# Approximate values from a learned model for real and hypothetical materials (not first-principles results)

[ML-HSEsol] Ag16In15GaSe16S16 [C2, no. 5]: estimated band-gap energy = 1.2 eV
[ML-HSE06] ZnAlCrO4 [Imma, no. 74]: estimated band-gap energy = 4.9 eV